Estimated by a model fitted to DFT

compound, space group, case, method, binding energy (positive if they attract) (B_Hf(-3) + Be_i(0) → B_Hf–Be_i(-3)) [eV]
monoclinic HfO2, P21/c, B on Hf's site next to interstitial Be, ML-HSE06, 2.17